A fitted model's guesses for materials that may not exist.

Within ML-r2SCAN+rVV10, P63mc BeO(10-10) on C2/m CuNbO3(110) (remark: this method failed a lab check) is found to have an interface separation energy of 0.90 J/m^2.
Within ML-r2SCAN+rVV10, NdGa₂(10-11) on NiS(11-20) (remark: this method failed a lab check) is found to have an interface separation energy of 2.14 J/m^2.
Within ML-r2SCAN+rVV10, AlInP₂(112) [zincblende (110)] on KBr(100) (remark: this method failed a lab check) is found to have an interface separation energy of 0.23 J/m^2.
Zr(10-11) on SrCaSn(001) was studied in ML-r2SCAN+rVV10 (remark: this method failed a lab check), where its interface separation energy equals 1.72 J/m^2.
Ti₅Si₄(100) on WSe₂(0001) was studied in ML-r2SCAN+rVV10 (remark: this method failed a lab check), where its interface separation energy equals 0.93 J/m^2.
In(101) on LaSn₃(110) was studied in ML-r2SCAN+rVV10 (remark: this method failed a lab check), where its interface separation energy equals 1.26 J/m^2.
Within ML-r2SCAN+rVV10, P42/mnm TiO2(110) on Fm-3m PbSe(100) (remark: this method failed a lab check) is found to have an interface separation energy of 0.39 J/m^2.
CrB₄(100) on SnO₂(101), coincidence cell 2 was studied in ML-r2SCAN+rVV10 (remark: this method failed a lab check), where its interface separation energy equals 3.67 J/m^2.
Within ML-r2SCAN+rVV10, MoB₂(10-14) on hexagonal MoS₂(0001) (remark: this method failed a lab check) is found to have an interface separation energy of 0.75 J/m^2.
Within ML-r2SCAN+rVV10, Fm-3m MnS(100) on Pnma GeSe(100) (remark: this method failed a lab check) is found to have an interface separation energy of 0.49 J/m^2.
Mg₂Si(111) on InP(100) was studied in ML-r2SCAN+rVV10 (remark: this method failed a lab check), where its interface separation energy equals 1.22 J/m^2.
TiGe₂(111) on tetragonal ZrO₂(001) was studied in ML-r2SCAN+rVV10 (remark: this method failed a lab check), where its interface separation energy equals 0.65 J/m^2.